Surrogate-model predictions

formula  method  work of separation [J/m²]
Ga2AsP (100) [zincblende (110)] deposited on antimony selenide (100)  ML-predicted r2SCAN+rVV10  0.4
tantalum digermanide (0001) deposited on Sb2Te (0001)  ML-predicted r2SCAN+rVV10  1.2
AgScSe2 (10-14) deposited on aluminum niobate (20-1)  ML-predicted r2SCAN+rVV10  0.7
molybdenum phosphide (10-10) deposited on cobalt digermanide (110)  ML-predicted r2SCAN+rVV10  2.6